Rough figures, taken from calculations and perturbed at random.

Using approximate HSE06+SOC, we find that the electron barrier from the first layer into the second for the In0.9375Ga0.0625Sb/Cd0.75Mg0.25Te interface on InSb(110) (remark: a layer has next to no gap; this method failed a lab check: barrier for electrons) is 0.63 eV.
Density functional theory with approximate PBE0 puts the transition level above valence band (-5/-7) for the C-Ta pair (C_O–Ta_Hf) in ferroelectric orthorhombic HfO2 (remark: some electrons of C_O–Ta_Hf(-5) may be the host's own; C_O–Ta_Hf(-5) may not be converged; some electrons of C_O–Ta_Hf(-7) may be the host's own; C_O–Ta_Hf(-7) may not be converged) at 6.10 eV.
In the case of Ru with Ni in solid solution (700 K), the segregation energy at the deepest site from approximate r2SCAN is -0.7 eV.
If approximate r2SCAN is used for diffusion of the Ge_B-V_B complex in zincblende BAs (F-43m, No. 216, charge state -2), the resulting migration barrier (in all three dimensions) is 3.99 eV.
With the approximate r2SCAN functional, the segregation energy (from the interior of Al0.25Ga0.75As) for Be in place of Al or Ga at the interface of Al0.25Ga0.75As on GaAs(001) (0.78×10¹⁴ per cm²) works out to -0.01 eV.
Within approximate HSE06, the metastable transition level below conduction band (-2/-3) for the Sr-vacancy pair (Sr_Hf–V_O) in polar orthorhombic HfO2 (Pca21, No. 29) comes to 0.2 eV.
Applied to the Co2Si(101) (Pnma)/Mo2B(101) (I4/mcm) interface, approximate r²SCAN+rVV10 gives the work of separation as 5.27 J/m².
For the segregation energy (from the interior of GaN) of Bi replacing N at the interface between Al0.25Ga0.75N and the GaN(0001) substrate (2.85×10¹⁴ per cm²), approximate HSE06 yields 0.0 eV.
Q: What is the approximate r²SCAN (VASP, relaxed) segregation energy from the bulk for a-Co0.50Si0.50/Si interface model 2 with Se_Si in plane 2 (site 1, 4 Si in the first shell)? A: -1.3 eV.
With the approximate HSE06 functional, the binding energy (positive if they attract) (Fermi level at the valence band's top) for Ga on As's site next to a vacancy of As in zinc-blende GaAs (F-43m) (remark: Ga_As–v_As can rearrange into a lower defect; v_As can rearrange into a lower defect) works out to 0.31 eV.
We report the approximate HSE06 transition level below conduction band (+2/+1) for the Sc-Si pair (Sc_Zr–Si_Zr) in monoclinic ZrO2 (P21/c, No. 14) (remark: the host may rearrange around Sc_Zr–Si_Zr(+1); the host may rearrange around Sc_Zr–Si_Zr(+2)) as about 5.19 eV.
We consider interstitial H next to interstitial H in HfZrO4 (Pc, an ordered alloy), for which the approximate r2SCAN transition level above valence band (+2/0) is about 2.81 eV.
For Pd with Al in solid solution (800 K), the free energy of segregation to grain boundaries expected from approximate r2SCAN is -0.29 eV.
Approximate r²SCAN+rVV10 with HSE06 band edges predicts the electron barrier for GaSe(0001) (P63/mmc) with a Pt2Si(100) (I4/mmm) overlayer (remark: this method failed a lab check: a barrier's change between two metals on one substrate) to be about 0.9 eV.
For the migration barrier (along [0 0 1]) for Ge migration by the interstitial mechanism in SiO2 (P3221, α-quartz, charge 0) (remark: r2SCAN's barrier changed by +0.38 eV from the smaller supercell to the larger, so it may not be converged in the cell's size; The lowest form's or the saddle's largest moves, in the smaller cell and then in HSE06, add up to over 0.8 Å, so HSE06's value is less sure), the approximate r2SCAN value is 0.52 eV.
At the approximate HSE06 level, the metastable transition level below conduction band (+3/+2) for the F-S pair (F_N–S_N) in wurtzite GaN (P63mc, No. 186) is 1.3 eV.
